Estimates, from a fitted model

For each compound: ML-estimated bulk modulus [gigapascals]; ML-estimated point of fusion [K]; ML-estimated formation enthalpy [eV atom⁻¹]; ML-estimated thermal conductivity k [W/m·K]; ML-estimated highest phonon frequency [cm⁻¹]
Au2CdLu, 107 1486 -0.65 37.4 150
NaIr0.06Os0.94O3 (space group Pnma), 149 1540 -1.4 6.2 700
Pt3LaB, 163 1882 -0.9 28.9 500
BaTa2O6, 133 2168 -3.2 2.54 900
TiNa2O3, 65 1273 -2.7 2.85 770
Zr2Hf3, 101 2092 -0.06 22.0 140
K2TeC2, 22.2 920 -0.29 2.43 1500
SnCuAl, 81 912 -0.13 69 250
PdN2, 127 1071 0.36 60 1100
Ni3Ti4Ta2Ca5O21, 151 2004 -3.0 1.85 830
Lu4Mg3Ni, 53 1126 -0.20 20.8 250
Ir2O, 288 1857 -0.07 43.1 490
Ni2Mo3C0.49N0.51, 340 1768 -0.16 9.8 630
NiRuS3, 111 1253 -0.53 5.6 410
Pt0.4Mn0.6 (space group P63/mmc), 139 1704 -0.44 21.3 250
LiP3 (space group I4/mcm), 30.2 890 -0.34 7.4 550